Estimates, from a fitted model

For each compound: ML-estimated Young's modulus [GPa]; ML-estimated highest phonon frequency [cm⁻¹]; ML-estimated bulk modulus [gigapascals]
Ni2Cl (space group Fd-3m) | 74, 320, 74
Tm₁₅S₁₉ (space group P-42₁c, No. 114) | 107, 300, 90
Nd₂In₂Te₃Se₃ | 50, 200, 44
NaP₁₅ | 40.0, 570, 24
TiPt5 | 259, 210, 250
Ho₂Cu₂Si (space group P4/mbm, No. 127) | 118, 300, 90
Cs3Yb3Y2F18 | 62, 540, 41
SiC₁.₀₀₆₈Os₀.₀₁₀₂B₀.₀₁₅ (space group P6₃mc, No. 186) | 404, 920, 210